Machine-learning estimates for materials that may not exist (not calculations).

At the ML-DFT (r2SCAN) level, the Nb$_{5}$TaB$_{4}$ (11-2) surface (space group C2/m) shows an E$_{surf}$ of 2.94 J m-2.
At the ML-r2SCAN+rVV10 level, C$_{14}$H$_{26}$CdCl$_{2}$O$_{14}$S$_{2}$ (space group P-1) shows a m$_{e}$* of 6.4 m0.
At the ML-DFT (LDA) level, Ag$_{2}$Ba$_{4}$SiSe (space group P4/mmm) shows a shear modulus G of 18.2 GPa.
According to ML-DFT (r2SCAN), a neutral S vacancy in Sc3InS6 (space group R3) (S-rich) has a defect formation enthalpy ΔH$_{f}$ of 2.99 eV.
According to ML-DFT (r2SCAN), ZrSr$_{2}$Se$_{4}$ (space group Pbam) has an effective mass of a hole (m*$_{h}$) of 0.69 m0.
At the ML-DFT (r2SCAN) level, Ga$_{32}$As$_{8}$P$_{23}$N (space group P-42m) shows a bulk modulus K of 85 GPa.
According to ML-r2SCAN with HSE06 band edges, AlGaN$_{2}$(10-10) with an ErZn$_{12}$ overlayer (remark: this method failed a lab check; 4f levels left out) has an n-SBH of 1.94 eV.
According to ML-DFT (r2SCAN), Ru$_{7}$Ti$_{4}$Sb$_{6}$ (space group P4mm) has an electrical resistivity at 300 K of 84 micro-ohm cm.
At the ML-r2SCAN with HSE06 band edges level, GaN(10-10) with an Ag$_{3}$Sn overlayer (remark: this method failed a lab check) shows an n-SBH of 1.16 eV.
At the ML-DFT (r2SCAN) level, the a-SiO$_{2}$/a-HfO$_{2}$ heterostructure with a ternary oxide interlayer of 50 cation% Po and 50 cation% Ti (remark: a learned potential made the glass; this method failed a lab check; the HfO2 is largely crystalline) shows a V$_{th}$ shift of -0.741 V.
According to an ML model of a learned potential, amorphous Ge27As35Te38 has a mass density (ρ) of 5.08 g/cm^3.
At the ML-DFT (r2SCAN) level, Ag$_{3}$NiZn$_{12}$Hf$_{8}$ (space group P31m) shows a shear modulus G of 54 GPa.
According to ML-r2SCAN+U, Rb2MgV3Br12 (space group C2/m) has a free-carrier plasma frequency of 0.34 eV.
According to ML-r2SCAN+D3, non-crystalline S-Se-Sb-Al (29 at.% Se, 28 at.% Sb and 7 at.% Al, balance S) (remark: a learned potential made the glass) has an estimated band gap E$_{g}$ excluding band-tail states of 1.46 eV.
At the ML-r2SCAN+rVV10 level, Ba$_{3}$Si$_{2}$As$_{4}$ (space group C2/c) shows a bulk modulus K of 43.8 GPa.
According to ML-DFT (r2SCAN), non-crystalline boron lanthanum zirconium oxide (B$_{0.83}$La$_{0.15}$Zr$_{0.02}$O$_{1.51}$) (remark: a learned potential made the glass) has an ε$_{s}$ of 7.13.